Estimated by a model fitted to DFT

| formula | theory | remark | work of separation [J/m²] |
|---|---|---|---|
| Pnma NiGe(101) on Im-3m K(110) | ML-estimated r2SCAN+rVV10 | - | 1.19 |
| Pd₄S(100) on top of Cr(110) | ML-estimated r2SCAN+rVV10 | - | 3.96 |
| Zr₉S₂(001) on top of LaSe(100) | ML-estimated r2SCAN+rVV10 | - | 1.6 |
| CoGe(100) on top of MoSi₂(001) | ML-estimated r2SCAN+rVV10 | - | 3.03 |
| Al(001)/rutile-type SnO₂(100) | ML-estimated r2SCAN+rVV10 | this method failed a lab check: a work of adhesion's change between two substrates | 2.73 |
| Pm-3m BaNbO3(110) on P21/m HfTe3(001) | ML-estimated r2SCAN+rVV10 | - | 1.1 |
| NbIr₃(100) on top of tetragonal BaTiO₃(100) | ML-estimated r2SCAN+rVV10 | this method failed a lab check: work of separation | 3.65 |
| Cu(111) on top of Ca₄Bi₂O(001) | ML-estimated r2SCAN+rVV10 | this method failed a lab check: work of separation | 1.28 |
| LaRh(010) on top of ZnSe(110) | ML-estimated r2SCAN+rVV10 | this method failed a lab check: work of separation | 1.04 |
| CaO₂(001) on top of GaP(110) | ML-estimated r2SCAN+rVV10 | - | 1.75 |
| Cu₆Sn₅(001) on top of Ba₄Sb₂O(001) | ML-estimated r2SCAN+rVV10 | this method failed a lab check: work of separation | 1.24 |
| LaMg(100) on top of Ta₂Ni(211) | ML-estimated r2SCAN+rVV10 | - | 2.68 |